tetragonal Te2RuO4 (P42/mbc) was studied in ML-r2SCAN meta-GGA, where its predicted E_gap equals 0.17 eV.